Formula; Functional; Dipole-induced potential shift at the interface [eV]
P42/mnm RuO2(110) on P2/c GdTaO4(001); ML-r2SCAN+rVV10; -0.53
Pna21 ZnCl2(110) on P-43m Cu3TaSe4(110); ML-r2SCAN+rVV10; 0.77
Fm-3m HgF2(111) grown on P4/nmm BaHBr(001); ML-r2SCAN+rVV10; 0.46
Fm-3m LiF(100) on F-43m CuCl(110); ML-r2SCAN+rVV10; -0.40
Fm-3m CaSe(100) on Cmcm BaPdS2(110); ML-r2SCAN+rVV10; 0.62
Cmcm Ta3N5(110) grown on R-3m Ba3P2O8(0001); ML-r2SCAN+rVV10; 3.14
R-3m KNdS2(10-14) grown on F-43m InP(110), lattice match 3; ML-r2SCAN+rVV10; -1.32
P63mc BeO(10-10) on P-4m2 AlGaAs2(112) [zincblende (110)]; ML-r2SCAN+rVV10; -0.83